{"compound": "PtCu", "space_group": "P4/mmm", "system": "Cu and Pt on each other's sites, charge: 0", "method": "ML-r2SCAN", "formation energy of a pair of neighbouring anti-site defects [eV]": 0.4}